Estimates from a network trained on simulations.

compound  space group  functional  remark  result
TiGeO4 on GaN  -  ML-r2SCAN with hybrid band edges  a learned potential made the glass; this method failed a lab check  conduction band offset (insulator relative to the semiconductor) 1.26 eV
interface of LaScxLu1−xO3 (x = 0.25) with SrZrxSn1−xO3 (x = 0.25) on BaTiO3(001)  -  an ML model of a dielectric-dependent hybrid+SOC  this method failed a lab check  VBO (first layer − the second layer) 1.14 eV
Mg2RaSe3  Immm  ML-r2SCAN+rVV10  -  electron effective mass 0.38 m₀
interface of Ge1−xSnx (x = 0.0625) with Si1−xGex (x = 0.25) on Si0.5Ge0.5(001)  -  ML-HSE06+SOC  this method failed a lab check  CBO (second layer − the first layer) -0.41 eV
Al21Ga2Ni2Sr3Zn  P-3m1  ML-r²SCAN  -  formation energy -0.22 eV per atom
amorphous Ti51Cu25Hf24 oxide  -  ML-r2SCAN+rVV10  a learned potential made the glass  per-atom formation energy -3.07 eV per atom
BaMgPd4Si3Y  P-4m2  ML-r²SCAN  -  ω_p 4.19 eV
La2I5 bilayer  -  ML-r2SCAN+rVV10  this method failed a lab check  work of separation 0.222 J/m²
GeNi2O7PRb (11-20)  R-3  ML-r2SCAN+U+rVV10  -  valence band maximum below the vacuum level 6.09 eV
P63mc AlN(11-20) on P63/mmc InGaO3(10-10)  -  ML-r2SCAN+rVV10  this method failed a lab check  work of separation 1.85 J/m²
Zr3In on In2AsP(110)  -  ML-r2SCAN with HSE06 band edges  this method failed a lab check  n-type barrier height -0.12 eV
CrO6SY  Pm  ML-HSE  -  clamped-ion dielectric permittivity ε(∞) 3.52